Task: estimate the ML-r²SCAN+rVV10 result for the (100) surface of Sr7Pt3 in C2/m.
Answer: WF 2.70 eV

Task: estimate the ML-r²SCAN result for the (011) surface of NaInZn2As2S6 in I222.
Answer: ionization potential 5.44 eV

Q: What does ML-r²SCAN with HSE06 band edges give for a Ga atom occupying an I lattice site (Ga_I) in strontium nitride iodide (Sr2NI) in #166 (at the chemical potential limit most favorable to the defect) (remark: further charges may be stable)?
A: The defect formation enthalpy with the Fermi energy at midgap is 2.41 eV.

Q: What does ML-r²SCAN+rVV10 give for the O6 Sn1 Ta2(100) surface in #15?
A: The ionization potential is 5.53 eV.

Q: What does ML-r²SCAN give for Sr3HfO5 in Pnma?
A: The bulk modulus K is 93 GPa.

Task: estimate the ML-r²SCAN result for a crystalline CuWC2 gate on amorphous zirconia (remark: a learned potential made the glass).
Answer: ideal work of separation with unrelaxed surfaces 1.53 J/m2

Q: What does ML-r²SCAN+rVV10 with HSE06 band edges give for the orthorhombic rhodium(III) oxide (100)/cuprite cuprous oxide (110) heterojunction?
A: The band offset VBM(film) − VBM(substrate) is -0.25 eV.

Task: estimate the ML-r²SCAN result for the Ag1 Al1 Ca1 Mg1 S4(010) surface in #7.
Answer: ionization potential 5.80 eV

Task: estimate the ML-r²SCAN+U result for the Cl1 Cr3 O12 Sr5(10-10) surface in #173.
Answer: ionization potential 3.72 eV

Q: What does ML-r²SCAN give for Cu2 Li2 Se4 Zr1 in #12?
A: The hole effective mass is 0.57 m0.

Q: What does ML-HSE give for the (111) face of cobalt orthogermanate (Co2GeO4) in #55 (from the bulk band edges)?
A: The ionization potential is 6.23 eV.

Task: estimate the ML-r²SCAN+rVV10 result for orthorhombic sodium pentasulfide (011) covered by cubic HfW2 (110) (remark: this method failed a lab check).
Answer: W_sep 4.38 J/m2